- Li₃Zn₃Ag₄Rh₂ (Pm, #6): ML-r²SCAN elastic shear modulus 35.4 GPa
- AsOF (R-3): ML-r²SCAN total (electronic + ionic) dielectric constant 5.19
- Sr₃CrO₃ (P6/mmm, #191): ML-r²SCAN ΔHf -2.38 eV/atom
- Ra2CrNbO6 (Fm-3m): ML-r2SCAN+U predicted bandgap energy 2.43 eV